These calculated values have been blurred a little, so none is exact

We ran approximate HSE06 on a nearest-neighbor S<sub>N</sub>–V<sub>Ga</sub> pair in alpha-gallium mononitride (remark: S_N–v_Ga can rearrange into a lower defect) and found that its binding energy (positive if they attract) (S_N(+1) + v_Ga(0) → S_N–v_Ga(+1)) is 2.08 eV.
When a nearest-neighbor Bi<sub>Si</sub>–Ni<sub>i</sub> pair in diamond cubic elemental silicon is calculated with approximate HSE06, the binding energy (positive if they attract) (Bi_Si(+1) + Ni_i(0) → Bi_Si–Ni_i(+1)) is 0.14 eV.
When a nearest-neighbor Ga<sub>Al</sub>–Ge<sub>Al</sub> pair in sapphire (aluminum(III) oxide) is calculated with approximate HSE06, the binding energy (positive if they attract) (Fermi level at mid-gap) is 0.26 eV.
We ran approximate HSE06 on In on Hf's site next to interstitial F in monoclinic HfO2 (P21/c) (remark: In_Hf–F_i(0) can rearrange into a lower defect; the host may rearrange around In_Hf–F_i(0); In_Hf–F_i can rearrange into a lower defect; the host may rearrange around F_i(0); F_i can rearrange into a lower defect) and found that its binding energy (positive if they attract) (between neutral defects) is 1.84 eV.
We ran approximate HSE06 on Al on Si's site next to F on O's site in α-quartz SiO2 (P3221) and found that its binding energy (positive if they attract) (Fermi level at mid-gap) is 2.46 eV.
We ran approximate HSE06 on a nearest-neighbor O<sub>C</sub>–P<sub>Si</sub> pair in 4H-carborundum and found that its binding energy (positive if they attract) (O_C(+2) + P_Si(+1) → O_C–P_Si(+3)) is -1.6 eV.